A fitted model's guesses for known or invented materials (not calculations):

1. trigonal V2AgSbO8 [P-3m1, trigonal]: ML-r2SCAN meta-GGA hole mass 8.2 m_e
2. cubic MgLaCaSbO6 [F-43m, cubic]: ML-r2SCAN meta-GGA hole mass 1.78 m_e